compound & space group & system & theory & remark & result \\
\hline
Pnma Ni$_2$Ge(001) contact to P6$_3$/mmc InGaO$_3$(10$\bar{1}$2) & - & - & ML-r²SCAN+rVV10 with HSE06 band edges & this method failed a lab check & electron barrier 0.0 eV \\
In0.5625Ga0.4375As/AlAs0.5625P0.4375 on Al0.4375Ga0.5625As(001) & - & - & ML-HSE06 + spin-orbit coupling & this method failed a lab check & electron barrier from the first layer into the second 0.3 eV \\
amorphous Te$_{0.57}$Pb$_{0.25}$Bi$_{0.13}$Ti$_{0.05}$O$_{1.685}$ & - & - & ML-r²SCAN with HSE06's shift & a learned potential made the glass; this method failed a lab check & estimated Tauc gap 3.5 eV \\
Ga7BC4S4 & C2/c & (110) surface, from the bulk band edges & ML-HSE06 hybrid DFT & - & ionization potential 5.9 eV \\
amorphous Ge$_{38}$Sb$_{31}$Te$_{31}$ & - & - & ML-r²SCAN with HSE06's shift & a learned potential made the glass; this method failed a lab check & estimated Tauc gap 0.3 eV \\
amorphous Sb$_{11}$Si$_{19}$Te$_{70}$ & - & - & ML-r²SCAN+D3 & a learned potential made the glass & formation energy 0.0 eV/atom \\
P6$_3$/mmc BN(0001)/P4$_2$/mnm MgF$_2$(110) stack & - & - & ML-r²SCAN+rVV10 with HSE06 band edges & - & valence offset (film less substrate) 4.9 eV \\
amorphous Lu$_{0.7}$Hf$_{0.3}$ON$_{0.43}$ gate dielectric on 4H-SiC & - & - & ML-r²SCAN with hybrid band edges & a learned potential made the glass; this method failed a lab check & electron barrier -0.1 eV \\
orthorhombic Hf$_4$Al$_2$Ni$_5$P$_4$ & Imm2 & - & ML-DFT (PBEsol) & - & bulk modulus 177 GPa \\
monoclinic CaSr$_2$WO$_6$ & - & - & ML-r2SCAN meta-GGA & - & mean electron effective mass 1.1 electron masses \\
tetragonal Y$_2$TaFe$_5$B$_2$ & P4/mbm & - & ML-r2SCAN meta-GGA & - & plasma frequency 2.4 eV \\
Hf2Ga3 on Ga2AsP(001) & - & - & ML-r2SCAN meta-GGA & - & interface energy 0.7 J/m² \\
Mn2ZnPd7RuAu4 & Pm & - & ML-r2SCAN meta-GGA & - & plasma frequency 3.5 eV \\
POClF2 & Pnma & (110) surface & ML-r²SCAN+rVV10 & - & surface energy 0.1 J/m² \\
triclinic Cs$_6$TlGaSb$_4$ & P$\bar{1}$ & - & ML-r2SCAN meta-GGA & - & electronic permittivity 6.4 \\
hexagonal Lu$_6$SiPd$_2$ & P$\bar{6}$2m & - & ML-r2SCAN meta-GGA & - & shear modulus 26 GPa \\
monoclinic CuMnP$_2$O$_7$ & C2 & - & ML-HSE06 hybrid DFT & - & electronic permittivity 3.3 \\
monoclinic Ba$_2$Ag$_3$Au & Cm & - & ML-r2SCAN meta-GGA & - & bulk modulus 40 GPa \\
amorphous Ta$_{0.51}$Bi$_{0.23}$La$_{0.18}$Zr$_{0.08}$O$_{2.05}$ & - & - & ML-r²SCAN with HSE06's shift & a learned potential made the glass; this method failed a lab check & estimated Tauc gap 4.3 eV \\
Fm$\bar{3}$m CaF$_2$(111) with a Fm$\bar{3}$m TbAs(100) overlayer & - & - & ML-r²SCAN+rVV10 & this method failed a lab check & work of separation 0.7 J/m² \\
Rb2TeS2 & Cmc21 & - & ML-r²SCAN+rVV10 & - & shear modulus 12 GPa \\
I4/mmm WSi2(101) on F-43m CdTe(111)B & - & - & ML-r²SCAN+rVV10 & this method failed a lab check & work of separation 1.2 J/m² \\
tetragonal PdNb$_2$O$_6$ & P4$_2$/mnm & - & ML-r²SCAN+U & - & estimated band gap 1.4 eV \\
cubic Ca$_6$HfO$_8$ & Fm$\bar{3}$m & W$_{Hf}$ defect & an ML model of the study of a defect (r²SCAN, against HSE06's band edges, with one trapped carrier's self-interaction removed) & further charges may be stable & defect's formation energy in mid-gap, under the growth that favours it 0.0 eV \\